Learned estimates of DFT results for materials that may not exist (not simulated directly)

When a gold (110) contact to monolayer bismuth oxychloride is calculated with ML-r2SCAN+rVV10 with HSE06 band edges (remark: this method failed a lab check), the n-type Schottky barrier is -0.09 eV.

We ran ML-r2SCAN+rVV10 with HSE06 band edges on a magnesium (0001) contact to monolayer germanium monosulfide (remark: this method failed a lab check) and found that its n-type Schottky barrier is 0.69 eV.

We ran ML-r2SCAN+rVV10 with HSE06 band edges on a ruthenium (10-11) contact to monolayer platinum disulfide (remark: this method failed a lab check) and found that its n-type Schottky barrier is 1.42 eV.

We ran ML-r2SCAN+rVV10 with HSE06 band edges on monolayer Bi2Te3 on Ag(100) (remark: this method failed a lab check) and found that its n-type Schottky barrier is -0.81 eV.

When monolayer phosphorene on Ca2N is calculated with ML-r2SCAN+rVV10 with HSE06 band edges (remark: this method failed a lab check), the n-type Schottky barrier is 0.34 eV.

When a titanium carbide (100) contact to monolayer titanium trisulfide is calculated with ML-r2SCAN+rVV10 with HSE06 band edges (remark: this method failed a lab check), the n-type Schottky barrier is 0.24 eV.

We ran ML-r2SCAN+rVV10 with HSE06 band edges on a nickel (100) contact to monolayer platinum disulfide (remark: this method failed a lab check) and found that its n-type Schottky barrier is 1.25 eV.

When a rhodium (100) contact to monolayer gallium(II) sulfide is calculated with ML-r2SCAN+rVV10 with HSE06 band edges (remark: this method failed a lab check), the n-type Schottky barrier is 1.05 eV.

We ran ML-r2SCAN+rVV10 with HSE06 band edges on a ruthenium dioxide (110) contact to monolayer WSi2N4 (remark: this method failed a lab check) and found that its n-type Schottky barrier is 2.06 eV.

We ran ML-r2SCAN+rVV10 with HSE06 band edges on monolayer HfSe2 on Co(10-10) (remark: this method failed a lab check) and found that its n-type Schottky barrier is 0.21 eV.

When a magnesium (10-10) contact to monolayer antimonene is calculated with ML-r2SCAN+rVV10 with HSE06 band edges (remark: this method failed a lab check), the n-type Schottky barrier is 0.65 eV.

When monolayer WSSe (Se side down) on NiTe2 is calculated with ML-r2SCAN+rVV10 with HSE06 band edges (remark: this method failed a lab check), the n-type Schottky barrier is 1.25 eV.

When an iridium (111) contact to monolayer germanium selenide is calculated with ML-r2SCAN+rVV10 with HSE06 band edges (remark: this method failed a lab check), the n-type Schottky barrier is 0.94 eV.

We ran ML-r2SCAN+rVV10 with HSE06 band edges on an indium (001) contact to monolayer germanium selenide (remark: this method failed a lab check) and found that its n-type Schottky barrier is 0.75 eV.

We ran ML-r2SCAN+rVV10 with HSE06 band edges on a molybdenum (111) contact to monolayer gallium(II) sulfide (remark: this method failed a lab check) and found that its n-type Schottky barrier is 1.00 eV.

We ran ML-r2SCAN+rVV10 with HSE06 band edges on a ruthenium (11-20) contact to monolayer antimonene (remark: this method failed a lab check) and found that its n-type Schottky barrier is 1.01 eV.

When a tantalum carbide (100) contact to monolayer tin disulfide is calculated with ML-r2SCAN+rVV10 with HSE06 band edges (remark: this method failed a lab check), the n-type Schottky barrier is 0.14 eV.

When a hafnium nitride (100) contact to monolayer gallium telluride is calculated with ML-r2SCAN+rVV10 with HSE06 band edges (remark: this method failed a lab check), the n-type Schottky barrier is 0.39 eV.

When a HfSiS contact to monolayer platinum diselenide is calculated with ML-r2SCAN+rVV10 with HSE06 band edges (remark: this method failed a lab check), the n-type Schottky barrier is 0.76 eV.

When a nickel ditelluride contact to monolayer palladium diselenide is calculated with ML-r2SCAN+rVV10 with HSE06 band edges (remark: this method failed a lab check), the n-type Schottky barrier is 0.92 eV.

We ran ML-r2SCAN+rVV10 with HSE06 band edges on a Ti2CCl2 contact to monolayer gallium telluride (remark: this method failed a lab check) and found that its n-type Schottky barrier is 1.13 eV.

We ran ML-r2SCAN+rVV10 with HSE06 band edges on a titanium nitride (100) contact to monolayer α-In2Se3 (tetrahedral indium down) (remark: this method failed a lab check) and found that its n-type Schottky barrier is -0.11 eV.

When a ruthenium aluminide (110) contact to monolayer zirconium disulfide is calculated with ML-r2SCAN+rVV10 with HSE06 band edges (remark: this method failed a lab check), the n-type Schottky barrier is 0.57 eV.

We ran ML-r2SCAN+rVV10 with HSE06 band edges on a gold (111) contact to monolayer platinum diselenide (remark: this method failed a lab check) and found that its n-type Schottky barrier is 0.80 eV.

We ran ML-r2SCAN+rVV10 with HSE06 band edges on a thallium (0001) contact to monolayer molybdenum disulfide (remark: this method failed a lab check) and found that its n-type Schottky barrier is 0.22 eV.

We ran ML-r2SCAN+rVV10 with HSE06 band edges on monolayer phosphorene on graphite (remark: this method failed a lab check) and found that its n-type Schottky barrier is 0.74 eV.

When a cadmium (0001) contact to monolayer tin diselenide is calculated with ML-r2SCAN+rVV10 with HSE06 band edges (remark: this method failed a lab check), the n-type Schottky barrier is 0.02 eV.

When monolayer TiS3 on HfSiS is calculated with ML-r2SCAN+rVV10 with HSE06 band edges (remark: this method failed a lab check), the n-type Schottky barrier is 0.30 eV.

We ran ML-r2SCAN+rVV10 with HSE06 band edges on monolayer SnS on Mo(110) (remark: this method failed a lab check) and found that its n-type Schottky barrier is 0.88 eV.

We ran ML-r2SCAN+rVV10 with HSE06 band edges on an aluminum (110) contact to monolayer WSSe (Se side down) (remark: this method failed a lab check) and found that its n-type Schottky barrier is 0.69 eV.

We ran ML-r2SCAN+rVV10 with HSE06 band edges on monolayer Bi2Te3 on Ca2N (remark: this method failed a lab check) and found that its n-type Schottky barrier is -0.77 eV.

We ran ML-r2SCAN+rVV10 with HSE06 band edges on a nickel (111) contact to monolayer MoSi2N4 (remark: this method failed a lab check) and found that its n-type Schottky barrier is 0.23 eV.